Estimates, from a fitted model

Columns: ML-estimated bulk modulus [GPa]; ML-estimated formation energy [eV/atom]; ML-estimated highest zone-centre phonon frequency [cm⁻¹]
Gd0.37Rh0.63 138 -0.69 220
AsO 15.5 -1.0 715
CeNiS3 84 -1.4 348
PtH 215 0.09 739
KCr(GeO3)2 89 -2.1 901
Ce0.02Ho1.98Si2Se7 43.4 -1.3 493
PtFeS2 98 -0.50 399
CeP2 79 -1.2 378
CoSbTi2 133 -0.54 278
V0.65Cr0.35 196 -0.04 339
CoS3 92 -0.44 475
K6Eu2ZnTe2S4 24.6 -1.6 258
Sc1.78Zr0.4F2.22 86 -3.0 455
Cr2HgIn6Te13 29.5 -0.38 232
Cd2Ge 59 0.01 144
GaFe8Sn 132 -0.04 291